A fitted model's guesses for known or invented materials (not calculations).

We ran ML-r²SCAN on WTi₃N₄ in #221 and found that its formation energy per atom including spin-orbit coupling is -1.42 eV per atom.

We ran ML-r2SCAN+rVV10 and r2SCAN on La4N2Po3 in Pnma and found that its electron polaron binding energy E_p is 38 meV.

When SrZnPF in P4/nmm is calculated with ML-r²SCAN, the frequency of the strongest IR mode is 217 cm^-1.

When Sr₄Mo₅ in #223 is calculated with ML-r²SCAN, the reflectance at 650 nm is 51.5 %.

We ran ML-HSE on LiBa₂Mg₂B₅N₈ in #2 and found that its calculated density is 3.54 g/cc.

We ran ML-r²SCAN on YbMgPdH₄ in #198 and found that its average phonon frequency is 607 cm^-1.

We ran ML-r2SCAN+rVV10 on Ba₂NiPd in #160 and found that its reflectance at 450 nm is 44.4 %.

When Li₅Na₃Br₈ in #166 is calculated with ML-r2SCAN + SOC, the spin-splitting strength α in the conduction band is 0.0000 eV Å.

When Sc₂Au₄GaNi₃ in #191 is calculated with ML-r²SCAN, the bulk modulus −V(∂P/∂V) is 142 GPa.

When Hf₈C₄O₃ in #12 is calculated with ML-r²SCAN, the resistivity–mean free path product (ρλ) is 21.3 ×10⁻¹⁶ Ω m².

When a neutral vacancy on the O sublattice in GdTiNbO₆ in #14 is calculated with ML-r2SCAN+U, the net magnetic moment of the vacancy supercell relative to the pristine supercell is 0.012 μB.

When Gd2O2Te in I4/mmm (at 300 K) is calculated with ML-r²SCAN, the phonon frequency at which cumulative κ_lat reaches 50% of the total is 86.5 cm^-1.

We ran ML-r²SCAN on Sr3Au2Ge in P4/mmm and found that its ρ_0λ along the best axis is 12.9 ×10⁻¹⁶ Ω m².

We ran ML-r²SCAN on NaHfSr₄ in #216 and found that its interband imaginary permittivity ε″ at 1.5 eV is 14.8.

We ran ML-r2SCAN+rVV10 on a film of YScO₃(100) [Pnma] on Sr₃GaN₃(0001) [P6₃/m] and found that its closest atomic contact across the interface is 2.18 angstrom.

We ran ML-r2SCAN+rVV10 shifted to the HSE06 gap on K2Mg3Te4 in Pm and found that its static electronic birefringence is 0.0260.

We ran ML-r²SCAN on Hf₉Sc₃P₈N₂ in #1 and found that its N(E_F) is 0.345 per eV per atom.

We ran ML-r2SCAN+rVV10 on a film of Ti₂AlC(0001) [P6₃/mmc] on ZrW₂(111) [Fd3̄m] and found that its work function difference (Ti₂AlC minus ZrW₂) is -0.30 eV.

We ran ML-r2SCAN+rVV10 with HSE06 band edges on a MgPd(110) [Pm3̄m] contact on La₂Pd₂O₅(110) [P4₂/m] (remark: this method failed a lab check) and found that its Schottky barrier Φ_p is 2.14 eV.

When Sc₄Fe₃B₆ in #12 is calculated with ML-r²SCAN, the E_ZPE is 74.2 meV per atom.

We ran ML-r2SCAN+rVV10 on VGe₃As₂Se₂S₆ in #25 and found that its predicted direct gap E_g^dir is 0.59 eV.

When Ca₂Gd₄Mg₂S₅O₅ in #1 is calculated with ML-r²SCAN, the predicted band gap volume deformation potential is 0.42 eV.

We ran ML-r²SCAN on ZnSb₂ in #14 (at 300 K) and found that its τ_median of heat-conducting phonons is 96 ps.

When K₂ThF₆ in #71 is calculated with ML-r²SCAN, the vibrational free energy at 200 K is 20.6 meV per atom.

We ran ML-r²SCAN on PbW₃Se₂ in #166 (remark: probably metallic, and in good metals electrons carry most of the heat) and found that its theoretical minimum κ_L is 0.462 W m-1 K-1.

When YSc₂Al₉ in #65 is calculated with ML-r²SCAN, the reflectance at 550 nm is 63.1 %.

We ran ML-r2SCAN shifted to the HSE06 gap on CaSO4 in Pmn21 and found that its double refraction for 589 nm light is 0.028.

We ran ML-r²SCAN on YCu2Si2Ag3Se5 in Pnma (at 300 K) and found that its phonon frequency at which cumulative κ_lat reaches 90% of the total is 114 cm^-1.

When Sr₆Ag₂Ga in #69 is calculated with ML-r²SCAN, the interband imaginary permittivity ε″ at 1.25 eV is 20.7.

We ran ML-r2SCAN+U shifted to the HSE06 gap on Rb2KAgF6 in I4/m and found that its threshold energy for direct absorption of 10 per micrometer is 3.65 eV.

We ran ML-r²SCAN on Ta₃Mn₄Pd in #47 and found that its log-log slope of magnetic moment versus volume is 1.75.

We ran ML-r²SCAN on Mg₆CoAg₂ in #164 and found that its absorptive part ε_2 of the interband dielectric function averaged from 800 to 2500 nm is 38.0.